Estimates, from a fitted model

Each compound, then its ML-estimated band gap [electronvolts]
P₀.₈₈Ge₀.₁₂ [Fd3̄m] = 0.90
W₀.₉₈Co₀.₀₂Se₂ = 1.53
CuIn₀.₂₄Ga₀.₇₆S₁.₈₈Se₀.₁₂ = 2.06
Cs2Te2S = 1.34
Ge₀.₂CrI₁.₈ = 1.48
LaDySe3 = 1.52
NiO₂ = 0.96
AgCu₃S₄O₁₂ = 2.61